| Compound | Space group | Functional | Mean interband ε2 from 800 to 2500 nm |
|---|---|---|---|
| ScZr6Al | Amm2 | ML-DFT-r2SCAN | 54.7 |
| MgHfIrNi | F-43m | ML-DFT-r2SCAN | 35.8 |
| Sc6K2Al | P-3m1 | ML-DFT-r2SCAN | 29.6 |
| LiPd2Be15 | P-6m2 | ML-DFT-r2SCAN | 26.9 |
| Ca2Mg6ZnGa | R-3m | ML-DFT-r2SCAN | 50.1 |
| Na3Sr4Al5 | P63/mmc | ML-DFT-r2SCAN | 31.7 |
| ZrZn2Cu4Au | P-4 | ML-DFT-r2SCAN | 42.0 |
| LaRhZnGa2 | I-4m2 | ML-DFT-r2SCAN | 35.6 |
| ZrSn4Au | F-43m | ML-DFT-r2SCAN | 59.0 |
| KGa8Si8Pd2 | C2 | ML-DFT-r2SCAN | 19.5 |
| ZrV2Ru3B4 | Amm2 | ML-DFT-r2SCAN | 39.0 |
| Mg2AuGa | P21/m | ML-DFT-r2SCAN | 34.9 |